{"formula": "LaAl(PO4)2", "sg": "P2/m", "xc": "ML-r2SCAN, of the electrons alone, at long wavelengths", "n": 1.75}
{"formula": "cubic Al6 Pt7 Zr4", "sg": "Im-3m", "xc": "ML-r²SCAN", "mean sound speed [km s⁻¹]": 3.24}